Within ML-r²SCAN+rVV10, Ag2 Cd1 O4 Si1 (I-4) is found to have a static relative permittivity of 11.4.
Within ML-r2SCAN, Al2 Ba2 O7 Si1 (P2_1) is found to have a static relative permittivity of 8.6.